Approximate values: calculated results with some random noise added.

What does approximate hybrid DFT (HSE06) give for the metastable acceptor level (0/1-) below Ec of a complex of a vacancy on the O sublattice and H in an interstitial position (V_O–Hᵢ) in disilicon dinitride oxide (Cmc2₁) (remark: the atom fills the vacancy)? about 2.67 eV.
In the approximate DFT (r2SCAN) description of Al on Hf's site next to F on O's site in HfO2 (Pca21) (remark: the host may rearrange around Al_Hf–F_O(+2)), the double donor level (2+/1+) above Ev is 0.10 eV.
Method: approximate DFT (r2SCAN); property: E(P site, 6th atomic layer of InP) − E(main interface site); structure: S replacing As or P at the interface of In₀.₅Al₀.₅As grown on InP(001) (1.43 x 10^14 cm^-2); value: 0.07 eV.
If you need the pairing energy (positive = bound) for (Li_Zn-V_O)[1-] from Li_Zn[1-] + V_O[0] for Li on Zn's site next to a vacancy of O in wurtzite ZnO (P63mc) (remark: Li_Zn probably holds its hole too weakly here), approximate PBE0 gives 0.16 eV.
Entry for a complex of a substitutional Bi dopant and a substitutional P dopant (Bi_Ge–P_Ge) in diamond-cubic germanium (Fd-3m): approximate hybrid DFT (HSE06) pairing energy (positive = bound) for neutral defects = 1.30 eV.
For the Em (3D) for migration of the S interstitial in elemental silicon (Fd-3m, diamond-cubic, neutral charge state), the approximate hybrid DFT (HSE06) value is about 1.57 eV.
